## Co-Pd compound Co2Pd3 (I4/mmm, no. 139), (001) surface
ML-r²SCAN results
work function: 4.75 eV

## Hf-Rh-Cd-Ga compound HfRh4Cd2Ga (P4/mmm, no. 123), (001) surface
ML-r²SCAN results
work function: 4.02 eV

## F8 O1 Sb2 (P2/c, no. 13)
ML-r²SCAN+U results
shear modulus: 13.6 GPa

## CaCuTiSe3 (P21/m)
ML-r²SCAN results
mean electron effective mass: 1.56 electron masses

## Cd1 P1 Sb1 (C2, no. 5), Ge_P
ML-r²SCAN+rVV10 with HSE06 band edges results
remark: further charges may be stable
transition level above valence band (0/-1): 0.00 eV

## Ga3 Ge2 Mn24 Ni9 Zn6 (P1, no. 1)
ML-r²SCAN results
shear modulus: 53 GPa

## uranium titanium manganese oxide (U4TiMn3O16) (P32, no. 145)
ML-r²SCAN results
mean electron effective mass: 14.5 electron masses

## alpha-Cr, dilute Sn impurity
ML-r²SCAN results
heat of solution from its element: 1.06 eV

## calcium chromium nitride (Ca5Cr2N7) (F-43m, no. 216)
ML-r²SCAN results
mean electron effective mass: 4.0 electron masses

## film of HfMn on a-ZrO2, with 7 O/nm² at the interface
ML-r²SCAN results
remark: a learned potential made the glass; this method failed a lab check
effective work function: 3.67 eV

## MgGa2SiN4 (I-42m), Ce on Mg's site, in the growth that favours it most
ML-r²SCAN with HSE06 band edges results
remark: further charges may be stable
formation energy with Fermi level in mid gap: 2.22 eV

## Ba2Sr2BiAsO (I4mm)
ML-r²SCAN+rVV10 results
remark: without LO-TO splitting
highest zone-center phonon frequency: 263 cm⁻¹

## Cu(111)/LiNbO3(11−20) interface
ML-r²SCAN+rVV10 results
remark: this method failed a lab check
work of separation: 0.87 J/m²

## sodium lithium mercury oxide (Na2Li3Hg5O5) (P21/c, no. 14)
ML-HSE results
predicted band gap: 2.21 eV

## rhodium tin phosphide (Rh5SnP) (I-4m2, no. 119)
ML-r²SCAN results
plasma frequency: 3.78 eV

## glassy 86SiO2·7TiO2·7HfO2
ML-r²SCAN results
remark: a learned potential made the glass
static dielectric constant: 4.63

## Sb1 Se2 (R-3m, no. 166)
ML-r²SCAN+rVV10 results
predicted band gap: 0.00 eV

## TmHfN2 (R-3m), (01-15) surface
ML-GGA-PBEsol results
surface energy: 2.00 J/m²

## Fm-3m PbTe(100) on P-4m2 InGaAs2(001) [zincblende (100)]
ML-r²SCAN+rVV10 with HSE06 band edges results
valence offset (film less substrate): -0.38 eV

## strontium ruthenium silicide (SrRu2Si2) (I4/mmm, no. 139)
ML-r²SCAN results
resistivity at 300 K: 22.2 μΩ cm

## ScN (Fm-3m), S on N's site
ML-r²SCAN with HSE06 band edges results
remark: further charges may be stable
transition level above valence band (+1/0): 0.89 eV

## Al(111)/LiNbO3(11−20) interface
ML-r²SCAN+rVV10 with HSE06 band edges results
electron barrier: 0.59 eV

## Mg-Ni-Ga compound Mg3Ni4Ga2 (P-3m1, no. 164), (11-20) surface
ML-r²SCAN results
adsorption energy of O by r2SCAN: -1.20 eV

## S8 Sb1 Y3 Zn2 (Pm, no. 6), S vacancy diffusion, ion charge: -2, path: the easiest
ML-HSE06 on a learned potential's paths results
migration barrier: 0.96 eV

## KAg(NO3)2 (P-42m), (001) surface
ML-r²SCAN results
surface energy: 0.20 J/m²

## ZrSi2-type HfGe2(010)/tetragonal InGaP2(112) [zincblende (110)]
ML-r²SCAN+rVV10 results
remark: this method failed a lab check
work of separation: 1.79 J/m²

## KTaP2 (C2/c), (010) surface
ML-r²SCAN results
surface energy: 0.23 J/m²

## Cs2ThP2 (P-3m1)
ML-r²SCAN results
mean electron effective mass: 0.61 electron masses

## crystalline Nb3YC4 on amorphous HfO2 with 4.5 O/nm² between them
ML-r²SCAN results
remark: a learned potential made the glass; this method failed a lab check
effective work function: 3.67 eV

## amorphous Sr46As41Y13 oxide
ML-r²SCAN results
remark: a learned potential made the glass
formation energy: -2.78 eV/atom

## SrScPd (P4/nmm)
ML-r²SCAN results
plasma frequency: 2.82 eV

## TmIr3Ge7 (R-3c)
ML-r²SCAN results
formation energy: -0.47 eV per atom